## scandium trialuminide (111) deposited on magnesium carbonate (10−14)
ML-r2SCAN+rVV10 results
remark: this method failed a lab check
work of separation: 0.46 J/m²

## Al(001) on CaO(001) (rock salt structure)
ML-r2SCAN+rVV10 results
remark: this method failed a lab check
work of separation: 0.87 J/m²